Estimated by a model fitted to DFT

cubic ScAuSn(110) with a tetragonal AgInS2(110) overlayer was studied in estimated r2SCAN+rVV10, where its work of separation equals 1.7 J m-2.
Within estimated r2SCAN+rVV10, cubic Ir(100) with a tetragonal Zr9S2(001) overlayer is found to have a work of separation of 6.1 J m-2.
Within estimated r2SCAN+rVV10, trigonal MgBr2(0001) with a cubic ZnSe(111)B overlayer is found to have a work of separation of 0.3 J m-2.
Within estimated r2SCAN+rVV10, Ag(001) bonded to Nb2C(0001) (anti-CdI2 type) (remark: this method has passed no lab check, and failed one on pairs that react) is found to have a work of separation of 3.2 J m-2.
bcc K(111) with a B2 HoRh(111) overlayer was studied in estimated r2SCAN+rVV10, where its work of separation equals 1.1 J m-2.
Within estimated r2SCAN+rVV10, orthorhombic TlF3(010) with a cubic NbN(100) overlayer (remark: this method failed a lab check: work of separation) is found to have a work of separation of 4.2 J m-2.
Within estimated r2SCAN+rVV10, Mg(0001) on SrO(001) (rock salt structure) (remark: this method failed a lab check: a work of adhesion's change between two substrates) is found to have a work of separation of 0.6 J m-2.
Within estimated r2SCAN+rVV10, CuPd(110) bonded to NiSi2(111) (fluorite type) (remark: this method has passed no lab check, and failed one on pairs that react) is found to have a work of separation of 3.5 J m-2.
cubic RbAu(100) with a TaN(10-10) (P-6m2) overlayer was studied in estimated r2SCAN+rVV10 (remark: this method failed a lab check: work of separation), where its work of separation equals 0.6 J m-2.
hexagonal Ti2GaC(0001) with a cubic Pd3Sn(111) overlayer was studied in estimated r2SCAN+rVV10, where its work of separation equals 4.3 J m-2.
Within estimated r2SCAN+rVV10, P63/mmc Nb2GaC(0001) on Pm-3m SrZrO3(100) (remark: this method failed a lab check: work of separation) is found to have a work of separation of 1.8 J m-2.
tetragonal W2B(001) with a rhombohedral Ni3S2(10-11) overlayer was studied in estimated r2SCAN+rVV10, where its work of separation equals 3.9 J m-2.
cubic Cs2PbCl6(100) with a face-centered cubic Ag(111) overlayer was studied in estimated r2SCAN+rVV10 (remark: this method failed a lab check: work of separation), where its work of separation equals 0.3 J m-2.
rhombohedral Bi2GeTe4(0001) with a hexagonal Ti2GaC(0001) overlayer was studied in estimated r2SCAN+rVV10 (remark: this method failed a lab check: work of separation), where its work of separation equals 2.3 J m-2.
Os(0001) bonded to PtCoO2(11−20) (delafossite type) was studied in estimated r2SCAN+rVV10 (remark: this method has passed no lab check, and failed one on pairs that react), where its work of separation equals 3 J m-2.
Al3Sc(111) bonded to V2O5(001) (shcherbinaite type) was studied in estimated r2SCAN+rVV10 (remark: this method failed a lab check: a work of adhesion's change between two substrates), where its work of separation equals 2.7 J m-2.
cubic GaP(100) with an orthorhombic Pd3B(001) overlayer was studied in estimated r2SCAN+rVV10 (remark: this method failed a lab check: work of separation), where its work of separation equals 2.2 J m-2.
Within estimated r2SCAN+rVV10, cubic ErSb(100) with an orthorhombic Pd3S(110) overlayer is found to have a work of separation of 2.2 J m-2.
Within estimated r2SCAN+rVV10, Pna21 MgGeN2(100) on I4/mmm Sr4P2O(110) is found to have a work of separation of 0.9 J m-2.
Within estimated r2SCAN+rVV10, Pm-3n Nb3Ge(100) on P4/nmm PrOBr(001) (remark: this method failed a lab check: work of separation) is found to have a work of separation of 0.6 J m-2.
P63/mcm Sc5Ge3(10-10) on P4/nmm LaSF(101) was studied in estimated r2SCAN+rVV10 (remark: this method failed a lab check: work of separation), where its work of separation equals 1.8 J m-2.
face-centered cubic Ni(100) with a tetragonal Nb21S8(100) overlayer was studied in estimated r2SCAN+rVV10, where its work of separation equals 4 J m-2.
cubic Rb2Te(111) with a rhombohedral SnSb2Te4(0001) overlayer was studied in estimated r2SCAN+rVV10, where its work of separation equals 0.2 J m-2.
InSe(0001) (P-6m2) with a cubic Mg2Sn(111) overlayer was studied in estimated r2SCAN+rVV10, where its work of separation equals 0.4 J m-2.
orthorhombic IrGe(001) with a monoclinic Sr2Ru3O10(10-1) overlayer was studied in estimated r2SCAN+rVV10, where its work of separation equals 2 J m-2.
Within estimated r2SCAN+rVV10, Ta(110) bonded to Mo-terminated Mo3Si(110) (A15 type) (remark: this method has passed no lab check, and failed one on pairs that react) is found to have a work of separation of 4.9 J m-2.
cubic Fe(111) with a cubic FeCo(110) overlayer was studied in estimated r2SCAN+rVV10, where its work of separation equals 4.4 J m-2.
cubic MgPd(110) with a fcc Pb(100) overlayer was studied in estimated r2SCAN+rVV10, where its work of separation equals 1.5 J m-2.
Within estimated r2SCAN+rVV10, Tl(0001) on PbWO4(101) (scheelite structure) (remark: this method failed a lab check: a work of adhesion's change between two substrates) is found to have a work of separation of 0.4 J m-2.
Within estimated r2SCAN+rVV10, cubic RuAl(110) with a L12 VRh3(100) overlayer is found to have a work of separation of 5.1 J m-2.
Within estimated r2SCAN+rVV10, tetragonal MoSi2(110) with a cubic ZrRu(100) overlayer is found to have a work of separation of 4.6 J m-2.
Pnma Nb2C(201) on Fm-3m VH2(111) was studied in estimated r2SCAN+rVV10, where its work of separation equals 3.5 J m-2.